Ta2CuP2PdO12 (P-1) was studied in ML-r2SCAN, where its formation energy equals -2.27 eV/atom. Within ML-r²SCAN+rVV10, Pnma NiSi(011) on P63/mmc Sr(10-10) (remark: this method failed a lab check) is found to have a W_sep of 2.25 J/m^2. LiSiAsTe (Pca21) was studied in ML-HSE06, where its predicted electronic band gap equals 2.14 eV. Cd4Se3S (Pmm2) was studied in ML-r²SCAN and r²SCAN+rVV10, where its static relative permittivity equals 9.7. Within ML-r²SCAN+rVV10, amorphous Ca oxide (remark: a learned potential made the glass) is found to have a modulus of elasticity of 71 GPa. BeBa2Te3 (Pnma) was studied in ML-r2SCAN, where its predicted electronic band gap equals 1.65 eV. Cs2N4O3 (P63/mmc) was studied in ML-r²SCAN+rVV10, where its formation energy equals -0.65 eV/atom. a film of largely disordered Mg3Ba on amorphous Al2O3 was studied in ML-r2SCAN (remark: a learned potential made the glass; this method failed a lab check), where its Φm,eff equals 3.15 eV. Within ML-r2SCAN, Mg6AsPN2 (Imm2) is found to have a hole effective mass mp* of 0.72 m₀. HgIrF6 (R-3) was studied in ML-r²SCAN and HSE06, where its ion-clamped dielectric constant equals 2.88. Within ML-r²SCAN+rVV10 with HSE06 band edges, a TbAsO4(110)/Zn2SnO4(011) [spinel (111)] junction, fit 2 (remark: 4f levels left out) is found to have a VBO (TbAsO4 − Zn2SnO4) of -1.89 eV. A dilute Sn solute in bismuth (Bi) (R-3m) was studied in ML-r²SCAN+rVV10, where its enthalpy of solution from the pure element equals 0.24 eV. Within ML-r2SCAN, VNi2AsW2O13 (Fmm2) (remark: without LO-TO splitting) is found to have a highest optical phonon frequency at Γ of 996 1/cm. Within ML-r2SCAN, In8Tl3CuCs8 (R-3c) (temperature: 300) is found to have a directionally averaged lattice thermal conductivity κl at 300 K for a monoisotopic composition (Peierls–Boltzmann equation, r2SCAN) of 0.240 W/m-K. Within ML-HSE06, BiMgYCaO5 (Iba2) is found to have an ion-clamped dielectric constant of 4.10. Within ML-r2SCAN, the Ge3SiH4 (0001) surface (P3m1) (from the bulk band edges) is found to have a valence band maximum below the vacuum level of 4.60 eV. Within ML-r2SCAN, Ga3InN4 (Cm) (remark: without LO-TO splitting) is found to have a highest optical phonon frequency at Γ of 678 1/cm. Within ML-r2SCAN, AlHf2YGe2 (P4/mbm) is found to have a plasma frequency of 3.38 eV. Within ML-r²SCAN+rVV10, amorphous Al52La43Mg5 oxide (remark: a learned potential made the glass) is found to have a gravimetric density of 4.76 g/cm3. The (101) surface of Tl2SBr6 (P4/mnc) (from the bulk band edges) was studied in ML-r²SCAN+rVV10, where its valence band maximum below the vacuum level equals 6.60 eV. Within ML-optB86b-vdW, Al7Ge6Bi3Se8 (R3m) is found to have a formation energy of -0.43 eV/atom. amorphous Co80Al20 oxide was studied in ML-r²SCAN with HSE06's shift (remark: a learned potential made the glass; this method failed a lab check), where its predicted Eg (Tauc) equals 3.76 eV. AlLaBaO4 (Pnma) was studied in an ML model of a calculation of effective masses (r²SCAN on HSE06's structure, without spin-orbit coupling), where its average hole effective mass equals 2.92 m₀. Within ML-r²SCAN+U, RbMnPO4 (P21) is found to have a shear modulus of 16.7 GPa. A nickel-on-zirconium substitution (Ni_Zr) in ZrMgN2 (R-3m) was studied in ML-r²SCAN with HSE06 band edges (remark: further charges may be stable), where its (-1/0) acceptor level above the valence band equals 0.76 eV. CuY2Ge4O12 (P-1) was studied in ML-r2SCAN (remark: without LO-TO splitting), where its highest optical phonon frequency at Γ equals 885 1/cm. the V2AgO6 (10-1) surface (C2/c) (from the bulk band edges) was studied in ML-r2SCAN, where its valence band maximum below the vacuum level equals 7.76 eV. Within ML-r2SCAN, Y4Sc5 (I4/mmm) is found to have a plasma frequency of 2.14 eV. Hf2Lu4Na3RbO12 (C2/m) was studied in ML-r2SCAN, where its static relative permittivity equals 12.8. Within ML-r2SCAN, F in Al at 700 K is found to have a grain boundary segregation free energy of -0.74 eV. Within an ML model of a dielectric-dependent hybrid + spin-orbit coupling, the junction between SrZr0.25Hf0.75O3 and K0.5Na0.5NbO3, coherently strained to (001)-oriented PrScO3 (remark: this method failed a lab check) is found to have a CBO (K0.5Na0.5NbO3 − SrZr0.25Hf0.75O3) of -2.74 eV. the amorphous SiO2/HfO2 interface modified by an oxide layer of 75 at.% Pr and 25 at.% Mg on a cation basis was studied in ML-r2SCAN (remark: a learned potential made the glass; this method failed a lab check; the HfO2 is largely crystalline), where its Vth change equals -0.567 V.